# Learned estimates of DFT results for known or invented materials

Within ML-r²SCAN, Ca2InSbO6 [C2/m, no. 12] is found to have a ΔEf of -2.41 eV per atom.
Within ML-r²SCAN, Pt3C2 [R-3c] is found to have a ΔEf of 0.25 eV per atom.
Within ML-r²SCAN, AgTaWO6 [P-31c, no. 163] is found to have a ΔEf of -2.23 eV per atom.
Within ML-r2SCAN+D4, magnesium diselenite [C2/c, no. 15] is found to have a ΔEf of -1.40 eV per atom.
Within ML-r²SCAN, Pd6SbSn [Pmm2] is found to have a ΔEf of -0.44 eV per atom.
Sc7HfV7O29(GeO3) [Cm] was studied in ML-HSE06, where its ΔEf equals -2.95 eV per atom.
C14H12ClAgO11 [P21] was studied in ML-r2SCAN+rVV10, where its ΔEf equals -0.44 eV per atom.
LaPtSe3 [Pnma] was studied in ML-r2SCANh, where its ΔEf equals -1.37 eV per atom.